Within ML-r²SCAN, Be<sub>31</sub>CoO<sub>32</sub> (space group Fmm2, #42) is found to have a K<sub>0</sub> of 211 GPa.
Within ML-r²SCAN, PtS<sub>3</sub>Se<sub>2</sub>Tb<sub>6</sub> (space group C2/m, #12) is found to have a K<sub>0</sub> of 86 GPa.
Within ML-r²SCAN, ZnGa2SnN4 (space group P-42m) is found to have a K<sub>0</sub> of 174 GPa.
Within ML-r²SCAN+rVV10, BiInLaSb (space group P2<sub>1</sub>/m, #11) is found to have a K<sub>0</sub> of 55 GPa.
Within ML-r²SCAN, Ba<sub>5</sub>Cr<sub>2</sub> (space group Ibam, #72) is found to have a K<sub>0</sub> of 12 GPa.
Within ML-r²SCAN+U, Ni37Os2O40 (space group P-1) is found to have a K<sub>0</sub> of 206 GPa.
CrPt<sub>8</sub>W<sub>3</sub> (space group Fmmm, #69) was studied in ML-r²SCAN, where its K<sub>0</sub> equals 282 GPa.
Ag<sub>24</sub>Fe<sub>2</sub>NiSn<sub>9</sub> (space group Cmcm, #63) was studied in ML-r²SCAN, where its K<sub>0</sub> equals 92 GPa.
Within ML-r²SCAN, BaBiPd<sub>6</sub> (space group P-6m2, #187) is found to have a K<sub>0</sub> of 107 GPa.
AlGaS<sub>4</sub>Sr (space group P4/nbm, #125) was studied in ML-r²SCAN+D4, where its K<sub>0</sub> equals 40 GPa.
Within ML-r²SCAN, Ca2MnAl3Sb4 (space group C2/m) is found to have a K<sub>0</sub> of 46 GPa.
Within ML-r²SCAN+rVV10, Sc15SnSb13Te3 (space group Immm) is found to have a K<sub>0</sub> of 68 GPa.